{"compound": "NiTe2–ML MoS2 interface", "method": "ML-r2SCAN+rVV10 with HSE06 band edges", "remark": "this method failed a lab check", "Φ_Bn [eV]": 0.54}
{"compound": "Ir(100)–ML GaS interface", "method": "ML-r2SCAN+rVV10 with HSE06 band edges", "remark": "this method failed a lab check", "Φ_Bn [eV]": 1.04}
{"compound": "Ir(111)–ML ZrNCl interface", "method": "ML-r2SCAN+rVV10 with HSE06 band edges", "remark": "this method failed a lab check", "Φ_Bn [eV]": 0.53}
{"compound": "TaN(100)–ML WSSe (S side down) interface", "method": "ML-r2SCAN+rVV10 with HSE06 band edges", "remark": "this method failed a lab check", "Φ_Bn [eV]": 0.42}
{"compound": "monolayer ZrS2 on NiSi2(111)", "method": "ML-r2SCAN+rVV10 with HSE06 band edges", "remark": "this method failed a lab check", "Φ_Bn [eV]": 0.41}
{"compound": "Nb2CS2–ML GaSe interface", "method": "ML-r2SCAN+rVV10 with HSE06 band edges", "remark": "this method failed a lab check", "Φ_Bn [eV]": 2.23}
{"compound": "Au(110)–ML antimonene interface", "method": "ML-r2SCAN+rVV10 with HSE06 band edges", "remark": "this method failed a lab check", "Φ_Bn [eV]": 0.73}
{"compound": "Pt3Sn(111)–ML PtS2 interface", "method": "ML-r2SCAN+rVV10 with HSE06 band edges", "remark": "this method failed a lab check", "Φ_Bn [eV]": 1.05}
{"compound": "Pb(110)–ML PbI2 interface", "method": "ML-r2SCAN+rVV10 with HSE06 band edges", "remark": "this method failed a lab check", "Φ_Bn [eV]": -0.28}
{"compound": "monolayer PtSe2 on Co(0001)", "method": "ML-r2SCAN+rVV10 with HSE06 band edges", "remark": "this method failed a lab check", "Φ_Bn [eV]": 1.05}
{"compound": "TaN(100)–ML MoSi2N4 interface", "method": "ML-r2SCAN+rVV10 with HSE06 band edges", "remark": "this method failed a lab check", "Φ_Bn [eV]": -0.15}
{"compound": "AuAl2(111)–ML WSi2N4 interface", "method": "ML-r2SCAN+rVV10 with HSE06 band edges", "remark": "this method failed a lab check", "Φ_Bn [eV]": 0.97}
{"compound": "monolayer BiOBr on Ir(110)", "method": "ML-r2SCAN+rVV10 with HSE06 band edges", "remark": "this method failed a lab check", "Φ_Bn [eV]": -0.42}
{"compound": "VN(100)–ML SnSe2 interface", "method": "ML-r2SCAN+rVV10 with HSE06 band edges", "remark": "this method failed a lab check", "Φ_Bn [eV]": 0.04}
{"compound": "Os(0001)–ML MoSi2N4 interface", "method": "ML-r2SCAN+rVV10 with HSE06 band edges", "remark": "this method failed a lab check", "Φ_Bn [eV]": 0.99}
{"compound": "Pb(111)–ML Bi2Te3 interface", "method": "ML-r2SCAN+rVV10 with HSE06 band edges", "remark": "this method failed a lab check", "Φ_Bn [eV]": -0.76}
{"compound": "Nb2CS2–ML PdS2 interface", "method": "ML-r2SCAN+rVV10 with HSE06 band edges", "remark": "this method failed a lab check", "Φ_Bn [eV]": 1.51}
{"compound": "Ti3C2Cl2–ML α-In2Se3 (tetrahedral In down) interface", "method": "ML-r2SCAN+rVV10 with HSE06 band edges", "remark": "this method failed a lab check", "Φ_Bn [eV]": 0.59}
{"compound": "Cu(110)–ML GeS interface", "method": "ML-r2SCAN+rVV10 with HSE06 band edges", "remark": "this method failed a lab check", "Φ_Bn [eV]": 0.91}
{"compound": "Au(110)–ML BiOCl interface", "method": "ML-r2SCAN+rVV10 with HSE06 band edges", "remark": "this method failed a lab check", "Φ_Bn [eV]": -0.09}
{"compound": "Os(10-10)–ML GeS interface", "method": "ML-r2SCAN+rVV10 with HSE06 band edges", "remark": "this method failed a lab check", "Φ_Bn [eV]": 0.79}
{"compound": "Ru(0001)–ML α-In2Se3 (tetrahedral In down) interface", "method": "ML-r2SCAN+rVV10 with HSE06 band edges", "remark": "this method failed a lab check", "Φ_Bn [eV]": 0.15}
{"compound": "monolayer WSi2N4 on NiSi2(110)", "method": "ML-r2SCAN+rVV10 with HSE06 band edges", "remark": "this method failed a lab check", "Φ_Bn [eV]": 1.58}
{"compound": "Fe(110)–ML BiOBr interface", "method": "ML-r2SCAN+rVV10 with HSE06 band edges", "remark": "this method failed a lab check", "Φ_Bn [eV]": -0.56}